Surrogate-model predictions

ML-estimated r2SCAN+rVV10 gives Fm-3m Au(100) on Pm-3m NdCd(110) a work of separation of 2.91 J/m².

ML-estimated r2SCAN+rVV10 gives I4/m Hf5Te4(100) on Im-3m V(110) a work of separation of 2.08 J/m².

ML-estimated r2SCAN+rVV10 gives NiSb(10-10) [P63/mmc] on a CaGeN2(110) [I-42d] substrate (remark: this method failed a lab check: work of separation) a work of separation of 0.97 J/m².

ML-estimated r2SCAN+rVV10 predicts that Pt5Se4(001) [P21/c] on a TmIn3(100) [Pm-3m] substrate has a work of separation of 2.05 J/m².